1. orthorhombic Cu7Si4AgS12 [No. 43]: ML-hybrid DFT (HSE06) predicted band gap 2.58 eV